Learned estimates of DFT results for materials that may not exist (not first-principles results):

Calculations on Cl6 La1 Na2 Tl1 (P-1, triclinic) with ML-r2SCANh yield an optical dielectric constant of 2.8.

With ML-r2SCAN+U and HSE06, we obtain for AgNiF6 (P21/c) an optical dielectric constant of 4.6.

With ML-hybrid DFT (HSE06), we obtain for Fe3 Ge2 O8 (Imm2, orthorhombic) an optical dielectric constant of 4.3.

With ML-DFT (r2SCAN), we obtain for Be2 Cd1 S3 (Fdd2, orthorhombic) an optical dielectric constant of 5.2.

With ML-hybrid DFT (HSE06), we obtain for Al2 Ca2 O7 Si1 (P2_1, monoclinic) an optical dielectric constant of 2.7.

With ML-HSEsol, we obtain for H4 Li1 Na2 Rh1 (Cmcm, orthorhombic) an optical dielectric constant of 5.5.

Calculations on Ca2 Hf2 O8 Pd1 (C2/m, monoclinic) with ML-hybrid DFT (HSE06) yield an optical dielectric constant of 4.0.

With ML-HSEsol, we obtain for As1 Ge1 In1 Si1 (I2_12_12_1, orthorhombic) an optical dielectric constant of 13.

Calculations on K3Mg2SbO6 (R-3c) with ML-hybrid DFT (HSE06) yield an optical dielectric constant of 3.0.

Calculations on Cr1 Na2 O4 (Pnma, orthorhombic) with ML-hybrid DFT (HSE06) yield an optical dielectric constant of 2.7.

Calculations on In1 Li1 O8 S2 (C2/c, monoclinic) with ML-DFT (r2SCAN) yield a r2SCAN electronic dielectric constant of 2.7.

With ML-hybrid DFT (HSE06), we obtain for Al2 Cd1 Se4 (I-4, tetragonal) an optical dielectric constant of 5.4.